Estimates for ideal, clean interfaces

Task: estimate the estimated r2SCAN+rVV10 result for hexagonal Ta4AlC3(0001)/TiSi2(010) [Cmcm].
Answer: ideal work of separation 4.39 J m-2

Task: estimate the estimated r2SCAN+rVV10 result for rutile RuO2(100)/eulytite-type Bi4Ge3O12(110) (remark: this method failed a lab check: work of separation).
Answer: ideal work of separation 1.2 J m-2

Task: estimate the estimated r2SCAN+rVV10 result for orthorhombic ScAlN2(010) [wurtzite (10-10)]/hexagonal BaAgSb(0001).
Answer: ideal work of separation 0.81 J m-2

Task: estimate the estimated r2SCAN+rVV10 result for Im-3m Cs(100) on I-42m V3S(110).
Answer: ideal work of separation 0.77 J m-2

Task: estimate the estimated r2SCAN+rVV10 result for cubic ZrC(100)/cubic Ge(111) (remark: this method failed a lab check: work of separation).
Answer: ideal work of separation 2.09 J m-2

Q: What does estimated r2SCAN+rVV10 give for cubic La(111)/β′-TaRu(101)?
A: The ideal work of separation is 3 J m-2.

Q: What does estimated r2SCAN+rVV10 give for I41/amd ScPO4(110) on I41/amd YPO4(110)?
A: The ideal work of separation is 1.17 J m-2.

Task: estimate the estimated r2SCAN+rVV10 result for the Ti5Si3(10−10) (Mn5Si3 structure)–Rh(111) interface (remark: this method has passed no lab check, and failed one on pairs that react).
Answer: ideal work of separation 5.73 J m-2